Estimates, from a fitted model

At room temperature the ML-estimated elastic stiffness constant C12 of CrCoPt (Fm-3m, No. 225) is approximately 158 GPa.
HoNi2Se2C -> ML-estimated C12: 100 GPa